Estimated by a model fitted to DFT

ML-estimated r2SCAN run on zinc-blende ZnSe, Zn-site Mn with an adjacent Zn vacancy [-3] finished: migration barrier = 1.36 eV
ML-estimated r2SCAN run on HfO2 [P21/c], W_i in charge state 0, monoclinic finished: hopping barrier for long-range diffusion = 2.84 eV
estimated HSE06 run on rhombohedral LaAlO3, Mn on interstitial sites [+1] finished: diffusion barrier = 1.44 eV
ML-estimated r2SCAN run on zircon, ZrSiO4, diffusing Hf interstitials [+4] finished: rate-limiting migration barrier = 1.04 eV
ML-estimated HSE06 run on SiC [P63mc], zirconium migration by the interstitial mechanism, 4H, charge +1 finished: migration enthalpy = 2.26 eV
surrogate HSE06 run on zinc-blende GaP, mobile interstitial Mn in the 0 charge state finished: migration barrier = 0.53 eV
surrogate r2SCAN run on Ga2O3 [C2/m], N_O-V_O pair in the +3 charge state, β-phase finished: rate-limiting migration barrier = 1.94 eV
estimated HSE06 run on CaF2, Hf on interstitial sites [0], fluorite-type finished: migration barrier = 1.3 eV
ML-estimated r2SCAN run on Hf0.5Zr0.5O2 in hafnia's polar orthorhombic form, with Hf and Zr in alternate (001) planes, I_i carrying total charge +1 finished: kinetic barrier to long-range diffusion = 1.11 eV
ML-predicted HSE06 run on LiTaO3 [R3c], migration of interstitial Ge, rhombohedral, charge +2 finished: diffusion barrier = 1.57 eV
surrogate r2SCAN run on ZnTe, S_Te–V_Te complex [+2], zinc-blende finished: migration barrier = 1.43 eV
ML-estimated r2SCAN run on garnet Y3Al5O12, Hf interstitial, q = +4 finished: migration barrier = 1.63 eV
ML-predicted r2SCAN run on ZnS [F-43m], W interstitial [+3], zinc-blende finished: migration barrier = 1.4 eV
estimated HSE06 run on θ-Al2O3, interstitial Cu [+2] finished: migration barrier = 0.35 eV
estimated r2SCAN run on Ge [Fd-3m], interstitial Mg carrying total charge 0, diamond-cubic finished: migration barrier = 1.02 eV
estimated r2SCAN run on TiO2, Ti-site Mn with an adjacent Ti vacancy [-3], rutile finished: long-range migration barrier = 2.06 eV
ML-estimated r2SCAN run on In2O3 [Ia-3], Sb migration by the vacancy mechanism, bixbyite, on In's site, paired with a vacancy of In, charge -3 finished: activation energy for migration = 2.49 eV
ML-HSE06 hybrid DFT run on rutile GeO2, interstitial vanadium diffusion, 5+ charge state finished: migration barrier = 1.08 eV
ML-HSE06 run on ZrO2, Mn(i) [+1], monoclinic finished: activation energy for migration = 2.91 eV
surrogate r2SCAN run on Ru [P63/mmc], vacancy-assisted K on Ru sites (with V_Ru), hcp finished: hopping barrier for long-range diffusion = 2.59 eV
ML-estimated r2SCAN run on CdTe, +1 state of the interstitial Pt atom, zinc-blende finished: migration barrier = 0.57 eV
surrogate HSE06 run on Sc2O3 [Ia-3], As migration by the vacancy mechanism, bixbyite, on O's site, paired with a vacancy of O, charge +1 finished: kinetic barrier to long-range diffusion = 2.43 eV
estimated HSE06 run on GaAs, Pd interstitial, q = +2, zinc-blende finished: activation energy for migration = 0.71 eV